| crystal | symmetry | functional | estimated band gap Eg [eV] |
|---|---|---|---|
| monoclinic Li3BN2 | - | ML-r²SCAN | 4.00 |
| Al4 Au3 La2 Pd1 | P-4m2, no. 115 | ML-r²SCAN | 0.00 |
| Ag5 Al1 Rh1 Sr2 | P1, no. 1 | ML-r²SCAN | 0.00 |
| Li1 S2 | Cmc21, no. 36 | ML-r2SCAN+rVV10 | 1.50 |